Crystal; Theory; Remark; Formation energy [eV/atom]
glassy Ga9Si4Te75Se12; ML-r2SCAN+D3; a learned potential made the glass; 0.0
amorphous Ge16Si3As74Ga7; ML-r2SCAN+D3; a learned potential made the glass; -0.1